{"compound": "crystalline TaHf deposited on a-Al2O3", "method": "ML-r²SCAN", "remark": "a learned potential made the glass; this method failed a lab check", "effective workfunction Φ_eff [eV]": 3.71}
{"compound": "largely disordered Cd on amorphous HfO2 with 2 O/nm² between them", "method": "ML-r²SCAN", "remark": "a learned potential made the glass; this method failed a lab check", "effective workfunction Φ_eff [eV]": 4.69}
{"compound": "largely disordered NiTa deposited on a-Al2O3, with 2 O/nm² at the interface", "method": "ML-r²SCAN", "remark": "a learned potential made the glass; this method failed a lab check", "effective workfunction Φ_eff [eV]": 4.10}
{"compound": "crystalline Ta3HfN4 on amorphous HfO2", "method": "ML-r²SCAN", "remark": "a learned potential made the glass; this method failed a lab check", "effective workfunction Φ_eff [eV]": 4.45}
{"compound": "Lu3Ca deposited on a-HfSiO4", "method": "ML-r²SCAN", "remark": "a learned potential made the glass; this method failed a lab check", "effective workfunction Φ_eff [eV]": 3.63}
{"compound": "Re3Ti deposited on a-HfO2", "method": "ML-r²SCAN", "remark": "a learned potential made the glass; this method failed a lab check", "effective workfunction Φ_eff [eV]": 3.85}
{"compound": "Zr3Al deposited on a-HfO2", "method": "ML-r²SCAN", "remark": "a learned potential made the glass; this method failed a lab check", "effective workfunction Φ_eff [eV]": 3.50}
{"compound": "Sr3W on amorphous HfO2", "method": "ML-r²SCAN", "remark": "a learned potential made the glass; this method failed a lab check", "effective workfunction Φ_eff [eV]": 3.25}
{"compound": "largely disordered Zn3Zr deposited on a-Al2O3, with 4.5 O/nm² at the interface", "method": "ML-r²SCAN", "remark": "a learned potential made the glass; this method failed a lab check", "effective workfunction Φ_eff [eV]": 4.18}
{"compound": "TaSn deposited on a-HfO2", "method": "ML-r²SCAN", "remark": "a learned potential made the glass; this method failed a lab check", "effective workfunction Φ_eff [eV]": 4.36}
{"compound": "crystalline MoScC2 on amorphous ZrO2", "method": "ML-r²SCAN", "remark": "a learned potential made the glass; this method failed a lab check", "effective workfunction Φ_eff [eV]": 4.02}
{"compound": "crystalline PbTaN2 deposited on a-Al2O3", "method": "ML-r²SCAN", "remark": "a learned potential made the glass; this method failed a lab check", "effective workfunction Φ_eff [eV]": 4.44}
{"compound": "largely disordered Ti3Ta on amorphous HfO2", "method": "ML-r²SCAN", "remark": "a learned potential made the glass; this method failed a lab check", "effective workfunction Φ_eff [eV]": 3.65}
{"compound": "Sr3Cd deposited on a-SiO2", "method": "ML-r²SCAN", "remark": "a learned potential made the glass; this method failed a lab check", "effective workfunction Φ_eff [eV]": 2.88}
{"compound": "Sc3Ca deposited on a-Al2O3", "method": "ML-r²SCAN", "remark": "a learned potential made the glass; this method failed a lab check", "effective workfunction Φ_eff [eV]": 3.26}
{"compound": "Be3Zn deposited on a-Al2O3, with 4.5 O/nm² at the interface", "method": "ML-r²SCAN", "remark": "a learned potential made the glass; this method failed a lab check", "effective workfunction Φ_eff [eV]": 3.68}
{"compound": "crystalline Hf3Nb on amorphous Al2O3", "method": "ML-r²SCAN", "remark": "a learned potential made the glass; this method failed a lab check", "effective workfunction Φ_eff [eV]": 3.65}
{"compound": "NiZr deposited on a-HfO2", "method": "ML-r²SCAN", "remark": "a learned potential made the glass; this method failed a lab check", "effective workfunction Φ_eff [eV]": 3.56}
{"compound": "crystalline Pd3Ir deposited on a-HfO2, with 2 O/nm² at the interface", "method": "ML-r²SCAN", "remark": "a learned potential made the glass; this method failed a lab check", "effective workfunction Φ_eff [eV]": 5.49}
{"compound": "Tl3Ru deposited on a-SiO2", "method": "ML-r²SCAN", "remark": "a learned potential made the glass; this method failed a lab check", "effective workfunction Φ_eff [eV]": 3.74}
{"compound": "Ta3Nb deposited on a-SiO2", "method": "ML-r²SCAN", "remark": "a learned potential made the glass; this method failed a lab check", "effective workfunction Φ_eff [eV]": 4.00}
{"compound": "W3Au on amorphous HfO2", "method": "ML-r²SCAN", "remark": "a learned potential made the glass; this method failed a lab check", "effective workfunction Φ_eff [eV]": 4.15}
{"compound": "Nb3Mg deposited on a-Al2O3", "method": "ML-r²SCAN", "remark": "a learned potential made the glass; this method failed a lab check", "effective workfunction Φ_eff [eV]": 3.47}
{"compound": "crystalline Ti3TaC4 deposited on a-Al2O3, with 4.5 O/nm² at the interface", "method": "ML-r²SCAN", "remark": "a learned potential made the glass; this method failed a lab check", "effective workfunction Φ_eff [eV]": 3.81}